{"compound": "LaCo3Sn5O15", "space_group": "P-1", "method": "ML-r2SCAN", "R (below E_g)": 0.132}
{"compound": "Be27PoS26", "space_group": "#160", "method": "ML-r2SCAN", "R (below E_g)": 0.151}
{"compound": "NaBC6H3F5", "space_group": "#4", "method": "ML-r²SCAN and r²SCAN+rVV10", "R (below E_g)": 0.0487}
{"compound": "O7Sc2Zr2", "space_group": "#6", "method": "ML-HSE06", "R (below E_g)": 0.123}
{"compound": "GaSe6Y3", "space_group": "#36", "method": "ML-HSE06", "R (below E_g)": 0.194}
{"compound": "K5Cd2As3Br4Cl2", "space_group": "C2/c", "method": "ML-r²SCAN and r²SCAN+rVV10", "R (below E_g)": 0.107}
{"compound": "AgGdO8Te2", "space_group": "#13", "method": "ML-r2SCAN", "R (below E_g)": 0.124}
{"compound": "AgLuS2", "space_group": "#156", "method": "ML-HSE06", "R (below E_g)": 0.172}